Machine-learning estimates, not calculations

estimated r2SCAN+rVV10 predicts that a film of cubic BaNbO3 (111) on hexagonal La (0001) has a work of separation W_sep of 2.15 J m-2.
estimated r2SCAN+rVV10 predicts that a film of trigonal IrGe4 (10-10) on β-Ba2TiO4 (001) (remark: this method failed a lab check: work of separation) has a work of separation W_sep of 1.13 J m-2.